Estimated by a model fitted to DFT

ML-predicted hybrid DFT (HSE06) gives Li_Zr–N_O in baddeleyite (ZrO2) a pair binding energy (isolated defects minus complex) for Li_Zr^{-3} + N_O^{+1} ⇌ (Li_Zr-N_O)^{-2} of 1.37 eV. estimated hybrid DFT (HSE06) predicts that N_O–Cu_i in α-quartz SiO2 has a pair binding energy (isolated defects minus complex) for neutral defects of 4.74 eV.